Surrogate-model predictions

[ML-estimated HSE06] silicon, Al on Si's site next to a vacancy of Si: binding energy of the -1 complex = 1.2 eV